Approximate values from a learned model for materials that may not exist (not first-principles results):

1. Si0.96875Ge0.03125/Si0.9375Ge0.0625 interface, (001) orientation, at the in-plane lattice constant of Si0.5Ge0.5: ML-HSE06 + SOC (remark: this method failed a lab check) conduction band discontinuity ΔE_c (positive if higher in Si0.9375Ge0.0625) 0.0 eV
2. gallium phosphide/AlAs0.875P0.125 interface, (001) orientation, at the in-plane lattice constant of GaAs: ML-HSE06 + SOC (remark: this method failed a lab check) conduction band discontinuity ΔE_c (positive if higher in AlAs0.875P0.125) 0.0 eV
3. Si0.1875Ge0.6875Sn0.125/Si0.40625Ge0.59375 interface, (001) orientation, at the in-plane lattice constant of Si0.375Ge0.625: ML-HSE06 + SOC (remark: this method failed a lab check) conduction band discontinuity ΔE_c (positive if higher in Si0.40625Ge0.59375) -0.1 eV
4. In0.6875Al0.25Ga0.0625P/germanium interface, (110) orientation, at the in-plane lattice constant of Ge: ML-HSE06 + SOC (remark: this method failed a lab check) conduction band discontinuity ΔE_c (positive if higher in Ge) -0.2 eV
5. Al0.9375Ga0.0625As0.125P0.875/GaAs0.75Sb0.25 interface, (001) orientation, at the in-plane lattice constant of GaAs: ML-HSE06 + SOC (remark: this method failed a lab check) conduction band discontinuity ΔE_c (positive if higher in GaAs0.75Sb0.25) 0.3 eV
6. Al0.5Ga0.5As0.8125Sb0.1875/Si0.125Ge0.84375Sn0.03125 interface, (001) orientation, at the in-plane lattice constant of Si: ML-HSE06 + SOC (remark: this method failed a lab check) conduction band discontinuity ΔE_c (positive if higher in Si0.125Ge0.84375Sn0.03125) 0.0 eV
7. AlAs0.5625Sb0.4375/In0.5625Ga0.4375As interface, (001) orientation, at the in-plane lattice constant of GaSb: ML-HSE06 + SOC (remark: this method failed a lab check) conduction band discontinuity ΔE_c (positive if higher in In0.5625Ga0.4375As) -0.9 eV
8. gallium arsenide/In0.25Ga0.75Sb interface, (110) orientation, at the in-plane lattice constant of In0.0625Ga0.9375As: ML-HSE06 + SOC (remark: this method failed a lab check) conduction band discontinuity ΔE_c (positive if higher in In0.25Ga0.75Sb) -0.1 eV